tetragonal Mg-Rh-Ir compound MgRh5Ir2 [I4/mmm, no. 139] was studied in ML-r²SCAN, where its largest sphere-integrated spin magnetisation equals 0.36 μB.
Within ML-r²SCAN, orthorhombic calcium ruthenium oxide (Ca3RuO5) [Pmma, no. 51] is found to have a predicted dE_g^dir/d ln V of 0.67 eV.